All results below come from a machine-learned surrogate that estimates what the named method would give; none is a calculation or measurement. Some random noise has been added.

Our surrogate HSE06 hybrid DFT estimate of the E_bind (neutral pair from neutral constituents, positive means attraction) for the sulfur–arsenic complex (S_Ge–As_Ge) in Ge is 1.01 eV.
With exchange and correlation described by surrogate HSE06 hybrid DFT, the association energy for neutral defects (positive = bound) for a complex of a germanium vacancy and bismuth incorporated on the germanium sublattice in zinc-blende SiGe (#216, ordered alloy) is 1.9 eV.
The surrogate HSE06 hybrid DFT neutral-interstitial binding energy for the Zn_i defect added to a vacancy whose nearest neighbours include four Sn in diamond-cubic germanium (Fd3̄m) is 2.2 eV.
The surrogate HSE06 hybrid DFT result for the association energy for neutral defects (positive means attraction) of a Ni–Nb defect pair (Ni_i–Nb_Ge) in diamond-cubic Ge is about 2.3 eV.
In this work, the pair binding energy for neutral pair from neutral constituents (isolated defects minus complex) for the Ru-Ru pair (RuSi–RuSi) in zinc-blende Si0.5Ge0.5 (ordered alloy phase) at the surrogate HSE06 hybrid DFT level is about 0.4 eV.
Result for the defect in diamond-cubic Ge (Fd-3m) made by adding a single H interstitial to a dopant-vacancy complex of composition NV, surrogate HSE06 hybrid DFT level, capture energy (drop in energy on adding one neutral interstitial to the neutral cluster): about 2.55 eV.
Surrogate HSE06 hybrid DFT puts the pairing energy for neutral defects (> 0 is attractive) for the sodium-carbon pair (Na$_{Ge}$–C$_{i}$) in zinc-blende SiGe (an ordered alloy) at 3.1 eV.
Based on surrogate HSE06 hybrid DFT, the Eb for neutral pair from neutral constituents (isolated defects minus complex) for a defect pair of chromium in an interstitial position and a substitutional indium dopant in Si is estimated at 1.5 eV.
Surrogate HSE06 hybrid DFT predicts the total binding energy (neutral cluster relative to all its separate neutral parts, positive if bound) for a vacancy whose nearest neighbours include one Zn and two N in diamond cubic Si to be 6.3 eV.
This section concerns Na_Ge–Bi_Ge in diamond-cubic Ge, whose binding energy (positive if they attract) (between neutral defects) in surrogate HSE06 hybrid DFT is about 2.23 eV.
For the sequential binding energy (energy with which the preformed neutral cluster holds one further neutral interstitial) of the complex formed when the Au_i defect joins the vacancy-dopant cluster S3V in silicon (Si), surrogate HSE06 hybrid DFT yields about 3.1 eV.
The binding energy of the added interstitial for an interstitial Ni atom held at the vacancy-centred Be2V cluster in diamond-cubic Ge (Fd3̄m) (remark: all defects neutral), according to surrogate HSE06 hybrid DFT, is 2.09 eV.
The surrogate HSE06 hybrid DFT value of the association energy for neutral pair from neutral constituents (positive if bound) for Li_Ge-Al_Ge in Ge is 0.7 eV.
The entry for interstitial O next to interstitial Pt in zinc-blende SiGe (F-43m, an ordered alloy) records the surrogate HSE06 hybrid DFT pairing energy (neutral defects, positive if bound) as about 0.6 eV.
